amorphous Si₂₂.₅La₉.₅Ba₄.₄O₆₃.₆ / ML-r2SCAN+rVV10 (remark: a learned potential made the glass) / Young's modulus (Y) 66 GPa
amorphous Al86Nb14 oxide / ML-r2SCAN with HSE06's shift (remark: a learned potential made the glass; this method failed a lab check) / predicted Tauc gap 4.47 eV
CaSe(100) (Fm3̄m) with a Cu₃Sn(100) (Pmmn) overlayer / ML-r2SCAN+rVV10 (remark: this method failed a lab check) / work of separation 0.64 J/m²
Co₂FeGa(100) (Fm3̄m)/CdTe(100) (F4̄3m) stack / ML-r2SCAN+rVV10 with HSE06 band edges (remark: this method failed a lab check) / n-type barrier height 0.52 eV
Ag4I3Br [I-42m] / ML-r2SCAN+rVV10 (remark: without LO-TO splitting) / highest phonon wavenumber at q = 0 (without LO–TO splitting) 135 cm⁻¹
amorphous cobalt-silicon-boron (7 at.% Co, 84 at.% Si and 9 at.% B) / ML-r2SCAN (remark: a learned potential made the glass) / ρ 3.94 g/cc
SnGeTeS [Pmn2₁] / ML-HSE06 / predicted VBM–CBM gap 0.83 eV
Sr5Sm2Rh [R-3m] / ML-PBEsol (remark: 4f levels left out) / predicted VBM–CBM gap 0.00 eV
(1 0 0) KSc₃O₅ surface [Pnma] / ML-r2SCAN / E_vac − E_VBM 4.98 eV
β-Al₁.₅In₀.₂₅Ga₀.₂₅O₃/β-Ga₀.₇₅Al₁.₂₅O₃ heterostructure, coherently strained to (2̄01)-oriented β-Al₀.₅In₀.₂₅Ga₁.₂₅O₃ / an ML model of a dielectric-dependent hybrid+SOC (remark: this method failed a lab check) / valence band discontinuity ΔEv (positive if higher in β-Al₁.₅In₀.₂₅Ga₀.₂₅O₃) 0.08 eV
(1 0 0) Ba₄MgAu₃ surface [P2₁/m] / ML-r2SCAN / H₂O adsorption energy using the regularized-restored SCAN (r²SCAN) functional -0.81 eV
LaZrSbO₆ [P312] / ML-PBE0 / total (electronic + ionic) dielectric constant 17.5
ZrMoO₅ [P2₁/c], vanadium replacing Zr / ML-HSE06 (remark: further charges may be stable) / E(0/-) - E_VBM 2.61 eV
amorphous silicon-arsenic-tellurium (4 at.% Si, 28 at.% As and 68 at.% Te) / ML-HSE06 (remark: a learned potential made the glass) / predicted gap without tail states 1.32 eV
K₂CdZnF₆ [Fm3̄m] / ML-r2SCAN / modulus of elasticity in shear 28.2 GPa
Pb(001) on Sb2O3(100) (valentinite structure) / ML-r2SCAN+rVV10 with HSE06 band edges / n-type barrier height 1.16 eV
Pa₃Po₄Te₂ [P3̄m1] / ML-r2SCAN / high-frequency dielectric constant ε∞ 13.8
Ce6VO12 [R-3], V and Ce on each other's sites, charge: 0 / ML-r2SCAN / total energy change on exchanging the positions of two nearby atoms 2.05 eV
O₈H₆BrNS₂ [P2₁] / ML-r2SCAN+rVV10 / hole effective mass 19.2 mₑ
TbAsO₄ (terbium arsenate) [I4₁/amd], V_{Tb}[0] defect, terbium chemical potential at its upper limit / ML-r2SCAN / energy of formation 16.49 eV
Ag(111) contact to single-layer BiOI / ML-r2SCAN+rVV10 / rigid work of separation 0.47 J/m²
Na₀.₅K₀.₅NbO₃/Pb₀.₅Sr₀.₅SnO₃ heterostructure, coherently strained to (001)-oriented LaLu₀.₇₅Y₀.₂₅O₃ / an ML model of a dielectric-dependent hybrid+SOC (remark: this method failed a lab check) / conduction band discontinuity ΔEc (positive if higher in Sr₀.₅Pb₀.₅SnO₃) 0.51 eV
ScNi₃Co₂ [P3̄m1] / ML-r2SCAN / Drude plasma energy ħΩ_p 3.60 eV
Ca₂LaIn₃HfSi₂O₁₄ [C2] / ML-HSE06 / total (electronic + ionic) dielectric constant 20.4